## scandium fluoride in P63cm
ML-r2SCAN shifted to the HSE06 gap results
n(589 nm): 1.47

## AlCs3Ga2Te6 in C2/c
ML-r2SCAN+rVV10 shifted to the HSE06 gap results
n(589 nm): 2.57

## BaTiS3 in R32
ML-r2SCAN+rVV10 shifted to the HSE06 gap results
n(589 nm): 3.44

## LiPbNpO5 in C2/c
ML-r2SCAN shifted to the HSE06 gap results
n(589 nm): 2.19

## AlKLaNbO6 in F-43m
ML-r2SCAN shifted to the HSE06 gap results
n(589 nm): 2.16

## F12GaK4Na2Sc in P-31c
ML-r2SCAN shifted to the HSE06 gap results
n(589 nm): 1.40

## BeMg3Te4 in I-42m
an ML model of an independent-particle absorption spectrum (r2SCAN+rVV10, shifted to G0W0's gap) results
n(589 nm): 2.47

## SrCuRuO6 in P-31c
ML-r2SCAN shifted to the HSE06 gap results
n(589 nm): 3.26